Estimates from a network trained on simulations for possibly hypothetical materials (not calculations):

Co6Bi6RhO24 (space group P2221) / ML-r²SCAN+U / plasma frequency ωp 0.84 eV
Ir2Mn3InO11 (space group Pn-3) / ML-HSE06 / estimated Eg 0.04 eV
Ac2NiGeC2 (121) (space group Pmm2, no. 25) / ML-r2SCAN / workfunction 2.75 eV
Cr4Si3 (space group R-3, no. 148) / ML-r²SCAN+rVV10 / heat of formation -0.14 eV per atom
WS2 monolayer with an amorphous Zr0.9La0.1O1.19N0.51 overlayer / ML-r²SCAN with hybrid band edges (remark: a learned potential made the glass; this method failed a lab check) / electron barrier height 1.52 eV
Lu2ZrN3 (space group I4/mmm, no. 139), neutral vacancy on the lutetium sublattice, lutetium chemical potential at its upper limit / ML-r2SCAN / defect formation enthalpy ΔHf 3.86 eV
TiN(110)/MoSe2 monolayer junction / ML-r²SCAN+rVV10 / energy per unit area to separate the interface into unrelaxed slabs 1.19 J/m2
Cu2MnSnTe2S2 (space group C2) / ML-HSE06 / estimated Eg 1.03 eV
NbW5Mo6 (space group Immm, no. 71) / ML-r2SCAN / bulk modulus 287 GPa
Zn2HfO4 (space group C2/m, no. 12) / ML-r²SCAN+rVV10 / effective mass of holes 1.70 m₀
ZrTi2Nb (space group P21/m) / ML-r2SCAN / room-temperature resistivity 108 μΩ-cm
NbB(111) covered by Pd(111) / ML-r²SCAN+rVV10 (remark: this method failed a lab check) / interface separation energy 4.52 J/m2
Cr2Ga6HgSb3Se7 (space group P3m1, no. 156) / ML-r2SCAN / estimated Eg 0.00 eV
Sn2Te (space group Cmcm) / ML-HSE06+D3 / estimated Eg 0.00 eV
Sc5W2 (space group P-1) / ML-r2SCAN / G 39.1 GPa
Sr3Bi2InO9 (space group P4/mmm, no. 123) / ML-r2SCAN / G 65 GPa
Ba3In2As4 (space group Pnnm), (100) surface, from the bulk band edges / ML-r²SCAN+rVV10 / valence band maximum below the vacuum level 3.19 eV
CsPbAsO4 (space group P21/m), O vacancy / ML-HSE06 (remark: further charges may be stable) / (+/0) donor level above the valence band 1.53 eV
C13H19NO4S (space group Cm, no. 8) / ML-r²SCAN+rVV10 / G 5.2 GPa
AuPb2 on In2AsP(001) / ML-r2SCAN / interfacial energy γ 0.57 J/m2
cubic NaF(100) grown on orthorhombic Sc2Te3(001) / ML-r²SCAN+rVV10 (remark: this method failed a lab check) / work of separation per unit area 0.36 J/m2
LiMnAlF6 (space group P-31c, no. 163) / ML-r²SCAN+U / electron band mass 0.59 m₀
amorphous SiO2/HfO2 with an oxide layer of 50% Sr and 50% Ta, at 10.9×10¹⁴ cations/cm² / ML-r2SCAN (remark: a learned potential made the glass; this method failed a lab check; the HfO2 is largely crystalline) / Vt shift -0.639 V
cubic LaB6(111) grown on monoclinic TaSb2(20-1) / ML-r²SCAN+rVV10 (remark: this method failed a lab check) / work of separation per unit area 1.08 J/m2
Ca8AgIn2 (space group C2/m, no. 12) / ML-r2SCAN / plasma frequency ωp 1.96 eV
TiPdGe/BAs(001) Schottky junction / ML-r²SCAN with HSE06 band edges (remark: this method failed a lab check) / electron injection barrier 1.15 eV
FeZn2(PO4)2 (space group P-1, no. 2) / ML-r²SCAN+U and HSE06 / static dielectric constant 7.6
BeSbAs (space group P41212), Cr on Sb's site / ML-HSE06 (remark: further charges may be stable) / (+/0) donor level above the valence band 0.01 eV
MgSnAsP (space group I212121, no. 24), gallium at the tin position / an ML model of the study of a defect (r²SCAN+rVV10, against HSE06's band edges) (remark: further charges may be stable) / ΔHf of the defect at EF = E_VBM + Eg/2 in its most favorable growth limit 0.69 eV
PbZr0.75Sn0.25O3/PbZr0.25Sn0.75O3 on BiScO3(001) / an ML model of a dielectric-dependent hybrid + spin-orbit coupling (remark: this method failed a lab check) / valence band offset of PbZr0.75Sn0.25O3 with respect to PbZr0.25Sn0.75O3 0.18 eV
Fe6TeO12 (space group P-1, no. 2), temperature: 300 / ML-r2SCAN / directionally averaged lattice thermal conductivity κl at 300 K for a monoisotopic composition (Peierls–Boltzmann equation, r2SCAN) 6.7 W/(m K)
MgCo3FeO8 (space group C2/m, no. 12) / ML-r²SCAN+U (remark: without LO-TO splitting) / top zone-centre optical mode 652 1/cm